Neural-network predictions for materials that may not exist

monolayer phosphorene on ZrN(100)
functional: ML-r2SCAN+rVV10
energy per unit area to separate the interface into unrelaxed slabs: 1.40 J m-2

monolayer WSSe (S side down) on Zn(0001)
functional: ML-r2SCAN+rVV10
energy per unit area to separate the interface into unrelaxed slabs: 0.45 J m-2

titanium diselenide/1L-MoSi2N4 contact
functional: ML-r2SCAN+rVV10
energy per unit area to separate the interface into unrelaxed slabs: 0.29 J m-2

monolayer phosphorene on Cr(110)
functional: ML-r2SCAN+rVV10
energy per unit area to separate the interface into unrelaxed slabs: 5.05 J m-2

monolayer WSi2N4 on Cu3Au(111)
functional: ML-r2SCAN+rVV10
energy per unit area to separate the interface into unrelaxed slabs: 0.45 J m-2

monolayer phosphorene on TaN(110)
functional: ML-r2SCAN+rVV10
energy per unit area to separate the interface into unrelaxed slabs: 3.22 J m-2

nickel (100)/1L-GeSe contact
functional: ML-r2SCAN+rVV10
energy per unit area to separate the interface into unrelaxed slabs: 3.47 J m-2

zirconium ditelluride/1L-BiOCl contact
functional: ML-r2SCAN+rVV10
energy per unit area to separate the interface into unrelaxed slabs: 0.21 J m-2

PtTe/1L-HfSe2 contact
functional: ML-r2SCAN+rVV10
energy per unit area to separate the interface into unrelaxed slabs: 0.29 J m-2

copper (100)/1L-SnS contact
functional: ML-r2SCAN+rVV10
energy per unit area to separate the interface into unrelaxed slabs: 1.10 J m-2

purple plague (111)/1L-BiOI contact
functional: ML-r2SCAN+rVV10
energy per unit area to separate the interface into unrelaxed slabs: 0.34 J m-2

indium (101)/1L-α-In2Se3 (tetrahedral indium down) contact
functional: ML-r2SCAN+rVV10
energy per unit area to separate the interface into unrelaxed slabs: 0.32 J m-2

cobalt (0001)/1L-GeSe contact
functional: ML-r2SCAN+rVV10
energy per unit area to separate the interface into unrelaxed slabs: 2.50 J m-2

vanadium nitride (100)/1L-SnSe2 contact
functional: ML-r2SCAN+rVV10
energy per unit area to separate the interface into unrelaxed slabs: 0.88 J m-2

ruthenium aluminide (110)/1L-HfS2 contact
functional: ML-r2SCAN+rVV10
energy per unit area to separate the interface into unrelaxed slabs: 1.61 J m-2

zirconium (0001)/1L-antimonene contact
functional: ML-r2SCAN+rVV10
energy per unit area to separate the interface into unrelaxed slabs: 2.39 J m-2

monolayer PtS2 on AuIn2(111)
functional: ML-r2SCAN+rVV10
energy per unit area to separate the interface into unrelaxed slabs: 0.61 J m-2

nickel monoaluminide (110)/1L-PbI2 contact
functional: ML-r2SCAN+rVV10
energy per unit area to separate the interface into unrelaxed slabs: 0.23 J m-2

monolayer ZrS2 on ZrSiTe
functional: ML-r2SCAN+rVV10
energy per unit area to separate the interface into unrelaxed slabs: 0.26 J m-2

niobium diselenide/1L-SnS2 contact
functional: ML-r2SCAN+rVV10
energy per unit area to separate the interface into unrelaxed slabs: 0.24 J m-2

tantalum (110)/1L-WSi2N4 contact
functional: ML-r2SCAN+rVV10
energy per unit area to separate the interface into unrelaxed slabs: 0.34 J m-2

zirconium (10-10)/1L-GaSe contact
functional: ML-r2SCAN+rVV10
energy per unit area to separate the interface into unrelaxed slabs: 5.28 J m-2

monolayer MoSi2N4 on IrO2(110)
functional: ML-r2SCAN+rVV10
energy per unit area to separate the interface into unrelaxed slabs: 0.51 J m-2

monolayer MoSe2 on Pt(111)
functional: ML-r2SCAN+rVV10
energy per unit area to separate the interface into unrelaxed slabs: 1.09 J m-2